Machine-learning estimates, not calculations

| Compound | Symmetry | Case | Method | Remark | Charge-state transition level (0/-1) referenced to the VBM [eV] |
|---|---|---|---|---|---|
| 2H-MoS2 | P63/mmc | substitutional N on the S site complexed with substitutional B on the Mo site (N_S–B_Mo) | estimated DFT-HSE06 | shallow levels aren't counted | 0.37 |